Estimates for ideal, clean interfaces

film of Sb2Se3(100) [Pnma] on PbBi2S4(001) [Pnma]; ML-estimated r2SCAN+rVV10; work of separation W_sep 0.47 J/m2
Ca(001)–LaPO4(010) (monazite type) interface; ML-estimated r2SCAN+rVV10 (remark: this method failed a lab check: a work of adhesion's change between two substrates); work of separation W_sep 0.74 J/m2
Fm-3m Pb(111) on Pnnm CuSe2(010); ML-estimated r2SCAN+rVV10; work of separation W_sep 0.67 J/m2
Im-3m Nb(110) on P41212 SiO2(100); ML-estimated r2SCAN+rVV10 (remark: this method failed a lab check: work of separation); work of separation W_sep 2.76 J/m2